# Machine-learning estimates for materials that may not exist (not calculations)

| Formula | Space group | System | Functional | Remark | Result |
|---|---|---|---|---|---|
| TaGe2 | Cccm, orthorhombic | (1 0 1)-oriented surface | ML-r2SCAN meta-GGA | - | surface formation energy 1.44 J m-2 |
| Fm-3m HfO2(111) on C2/m Y2Si2O7(110) | - | - | ML-r2SCAN+rVV10 with HSE06 band edges | - | valence band offset ΔEv (positive if lower in Y2Si2O7) 0.63 eV |
| Fm-3m KCl(110) on F-43m BP(110) | - | - | ML-r2SCAN+rVV10 with HSE06 band edges | - | valence band offset ΔEv (positive if lower in BP) -2.68 eV |
| LaCu3S3 | R-3, rhombohedral | - | ML-HSE06 hybrid DFT | - | predicted band gap Eg 2.23 eV |
| Co2PtSb | I-4m2 | - | ML-r2SCAN meta-GGA | - | shear modulus 50 GPa |
| Bi(0001) on Cu2O(111) | - | - | ML-r2SCAN+rVV10 with HSE06 band edges | - | n-SBH 0.93 eV |
| Fm-3m NaI(100) deposited on Fm-3m YN(100) | - | - | ML-r2SCAN+rVV10 with HSE06 band edges | - | valence band offset ΔEv (positive if lower in YN) -2.08 eV |
| Zn6Ni2Se7O | I4/m, tetragonal | native O interstitial | ML-HSE06 hybrid DFT | further charges may be stable | (0/+1) CTL above the VBM 0.22 eV |